These notes report only estimates from a machine-learned model of what the named methods would give, not calculations or measurements. Some random noise has been added.

With exchange and correlation described by estimated HSE06, the binding energy (energy released when two neutral defects form a neutral pair) for a vacancy left by a missing N atom paired with the Ag-on-B substitution at nearest-neighbour distance in BN (F-43m) is 8.73 eV.
Next is interstitial vanadium paired with an extra Mn atom between lattice sites at nearest-neighbour distance in orthorhombic Si2N2O, where estimated HSE06 puts the binding energy (drop in energy from two distant neutral defects to one neutral pair) at 3.57 eV.
The estimated HSE06 number for the defect binding energy (pair and separate parts all uncharged, positive means bound) of a defect pair in zinc-blende BAs with the H interstitial next to an interstitial Ru atom is 1.31 eV.
The entry for Cu2O in which a vacancy left by a missing O atom has captured an interstitial H atom records the estimated HSE06 defect-pair binding energy (all species neutral, positive for attraction) as 1.48 eV.
Estimated HSE06 neutral-state binding energy for the nearest-neighbour configuration of a single Co interstitial and one Pd atom in place of a host W atom in bulk 2H-WSe2: 1.9 eV.
Result for the nearest-neighbour configuration of a single Ag atom replacing Ga and the Zn_i defect in In0.5Ga0.5As, with In and Ga in alternate (001) planes (the real alloy is mostly random), estimated HSE06 level, neutral-pair binding energy (positive when the pair is more stable than its separate neutral parts): about 2.33 eV.
In the estimated HSE06 description of the defect formed when the V_O defect captures Ta at an interstitial site in bixbyite In2O3, the neutral-pair binding energy (positive when the pair is more stable than its separate neutral parts) is 0.4 eV.
Estimated binding energy (drop in energy from two distant neutral defects to one neutral pair) for substitutional Nb on the Te site next to the Y-on-Te substitution in monolayer MoTe2 (estimated HSE06): about 0.8 eV.
This section concerns the Cl_C substitutional defect next to an interstitial Fe atom in 3C-SiC, whose neutral binding energy (referenced to the two isolated neutral defects, positive if pairing is favoured) in estimated HSE06 is 1.45 eV.
Within the estimated HSE06 approximation, the pair binding energy (neutral charge states, negative if unbound) for an extra Cl atom on the monolayer paired with an extra N atom on the monolayer at nearest-neighbour distance in monolayer MoSe2 takes the value 0.8 eV.
The estimated HSE06 prediction for the association energy (energy released on pairing, with all species neutral) of the nearest-neighbour pair of the Al_i defect and the Cd_B substitutional defect in BN (F-43m) is about 5.2 eV.
